Formula	Symmetry	Case	Method	Migration barrier [eV]
ordered ZnSe0.25Te0.75	P-43m	Te diffusion via vacancies, ion charge: -2, path: the easiest	ML-HSE06 on a learned potential's paths	1.66
Al12W	Im-3	Al diffusion via vacancies, path: the easiest	ML-r2SCAN on a learned potential's paths	0.68
BeSe	F-43m	Be interstitial migration, ion charge: 2, path: the easiest	ML-r2SCAN on a learned potential's paths	0.55
Cu2NaPSe4	I-42m	Se interstitial migration, path: the easiest	ML-r2SCAN+rVV10 on a learned potential's paths	0.37
NiBr2	R-3m	Br migration by the vacancy mechanism, charge: -1, path: the easiest	ML-r2SCAN+U+rVV10 on a learned potential's paths	1.15
TlRbSe	P3m1	Tl interstitial migration, ion charge: 2, path: the easiest	ML-r2SCAN on a learned potential's paths	0.19
AuBiF8	P2_1/m	Au interstitial migration, ion charge: 2, path: the easiest	ML-HSE06 on a learned potential's paths	1.01
CaPt4Si12	Im-3	Pt migration by the vacancy mechanism, path: the easiest	ML-r2SCAN on a learned potential's paths	2.35
CrTi6HfN8	P4/mmm	N diffusion via vacancies, path: the easiest	ML-r2SCAN on a learned potential's paths	2.76
Sn12Te3P2WSe16	P2_1	W diffusion via vacancies, ion charge: 3, path: the easiest	ML-r2SCAN+rVV10 on a learned potential's paths	1.76
ZnLi2TeS4	I-4	Li interstitial migration, ion charge: 1, path: the easiest	ML-r2SCAN on a learned potential's paths	0.32
ordered Al0.25Ga0.75P	P-43m	Al interstitial migration, ion charge: 3, path: the easiest	ML-r2SCAN on a learned potential's paths	1.25